Within ML-r²SCAN+rVV10, Ba4C2Cl5 in Immm is found to have an elastic stiffness C44 of 8.1 GPa.
Within ML-r2SCAN, Na2PdS8O26 in P2_1/c is found to have a mass density of 2.62 g/cm^3.